Surrogate-model predictions for real and hypothetical materials.

formula  space group  theory  stiffness matrix element C12 [GPa]
GaAgCa6  I4/mmm, #139  ML-DFT-r2SCAN  14
Sr2RhWO6  P21/c  ML-r2SCAN+U  148
Sr3B2O6  I4/mmm, #139  ML-DFT-r2SCAN  92
Sc2Al4Ga3Ni2Ir4  C2/m  ML-DFT-r2SCAN  120
In2CuTm  I4/mmm, #139  ML-DFT-r2SCAN  45
Ti6HfSb4  P-6m2, #187  ML-DFT-r2SCAN  100
Pt2Nb  Immm, #71  ML-DFT-r2SCAN  219
Y2In3Sn3  Pm-3m  ML-DFT-r2SCAN  52
SrIr2Ga3  P6/mmm  ML-DFT-r2SCAN  84
MgSb2F8  P63mc  ML-r2SCAN+rVV10  28
LaIr2Tl7  I4/mmm  ML-DFT-r2SCAN  46
SrSc4Pd5  P4/mmm  ML-DFT-r2SCAN  76
Sm3Zn17Co2  C2  ML-DFT-r2SCAN  61
GaAlPr  R3m, #160  ML-DFT-r2SCAN  38
Ac4Ba5P5I8  P2/m, #10  ML-r2SCAN+rVV10  17
Al3Au4ZnBa2  P-4m2, #115  ML-DFT-r2SCAN  41
ZnAgBa6  I4/mmm, #139  ML-DFT-r2SCAN  5
InNi4La2As3  P-4m2, #115  ML-DFT-r2SCAN  69
Ba5Sb2O2  Fmmm  ML-r2SCAN+rVV10  25
Hf2Zr5Bi5P6N6  C2/m  ML-DFT-r2SCAN  43
Sc10Nb8Ge3C10  C2/m  ML-DFT-r2SCAN  82
Al4Mo3Sr  P4/mmm, #123  ML-DFT-r2SCAN  76
Cu2W5V3  Pbcm, #57  ML-DFT-r2SCAN  177
Y2MgGeO6  P23  ML-DFT-r2SCAN  116